| Compound | Symmetry | Theory | Result |
|---|---|---|---|
| sodium rhodium iridium sulfide (NaRhIrS₄) | C2/c, No. 15 | ML-DFT-r2SCAN | free-carrier plasma frequency 1.45 eV |
| La2RuN3 | C2/c | ML-r²SCAN+rVV10 | free-carrier plasma frequency 1.53 eV |
| intermetallic BaYZn₂ | Fm3̄m, No. 225 | ML-DFT-r2SCAN | free-carrier plasma frequency 4.31 eV |
| hafnium titanium carbide (Hf₂Ti₂C₃) | C2/m, No. 12 | ML-DFT-r2SCAN | free-carrier plasma frequency 3.52 eV |
| Rh2AgIn | F-43m | ML-DFT-r2SCAN | Drude plasma frequency calculated with r2SCAN 4.91 eV |
| intermetallic La₂Ir₄ZnGa₃ | P4̄m2, No. 115 | ML-DFT-r2SCAN | free-carrier plasma frequency 3.52 eV |
| intermetallic Y₆ScCu₂ | C2/m, No. 12 | ML-DFT-r2SCAN | free-carrier plasma frequency 1.95 eV |
| RbMg₂Fe₄Rh₂C₁₁ | Cmm2, No. 35 | ML-DFT-r2SCAN | free-carrier plasma frequency 1.35 eV |
| intermetallic Ti₃Nb₃Pt₂ | R32, No. 155 | ML-DFT-r2SCAN | free-carrier plasma frequency 3.26 eV |
| intermetallic Ba₂Sr₄Sn₁₈Au₃ | Amm2, No. 38 | ML-DFT-r2SCAN | free-carrier plasma frequency 3.28 eV |
| magnesium ruthenium selenide (Mg₃RuSe₆) | R3̄, No. 148 | ML-DFT-r2SCAN | free-carrier plasma frequency 1.71 eV |
| barium iron arsenide (BaFe₃As₃) | P2₁/m, No. 11 | ML-DFT-r2SCAN | free-carrier plasma frequency 1.85 eV |